Every entry in this file is a machine-learned estimate of what the listed functional would return, not a calculated or measured result. Some random noise has been added.

The value we adopt for the ML-predicted HSE06 binding energy (positive if they attract) (between neutral defects) of a Ti<sub>i</sub>-Hf<sub>i</sub> pair in zinc-blende AlAs (F-43m) is 0.5 eV.
This section concerns the tungsten–bismuth complex (W_Ga–Bi_N) in GaN, whose binding energy (positive if they attract) (between neutral defects) in ML-predicted HSE06 is 1.08 eV.
ML-predicted r2SCAN puts the solute segregation energy (energy with the dopant at its preferred interface site less that with it in the semiconductor) for the a-HfSiO<sub>4</sub>/silicon(100) heterointerface hosting interstitial chromium (remark: an idealized interface; a learned potential made the glass) at about 0.11 eV.
Density functional theory with ML-predicted HSE06 puts the complex binding energy for neutral pair from neutral constituents (> 0 is attractive) for the (H_{Ge} + Zr_{Si}) complex in zinc blende GeSi (F-43m, atomically ordered alloy) at about 2.44 eV.
Applied to interstitial hafnium held at a single B4V defect in α-Ge (remark: all defects neutral), ML-predicted HSE06 gives the interstitial-to-cluster binding energy as about 5.5 eV.
Property: interface segregation energy (lowest-energy interface site minus semiconductor bulk site); system: zinc at an interstitial site at the boundary between silicon(110) and a film of PtSn<sub>4</sub> (remark: an idealized interface); ML-predicted r2SCAN value: -1.96 eV.
Result for S on O's site next to interstitial vanadium in rhombohedral LaAlO3 (R-3c), ML-predicted HSE06 level, Eb for neutral defects (isolated defects minus complex): 0.75 eV.
The ML-predicted r2SCAN number for the interfacial work of separation of a film of tin(100) on dinickel silicide (210) with 1.1e15 atoms/cm² of chlorine at the interface (remark: not checked against measurements) is 0.4 J m⁻².
In the ML-predicted HSE06 description of Mg on Y's site next to Te on O's site in cubic Y2O3 (Ia-3), the Eb for neutral defects (positive = bound) is 1.6 eV.
Note on a complex of a Mo interstitial and Br at the Se position in zinc-blende ZnSe (F-43m): binding energy for neutral defects (energy released on pairing) with ML-predicted HSE06 is about -0.12 eV.
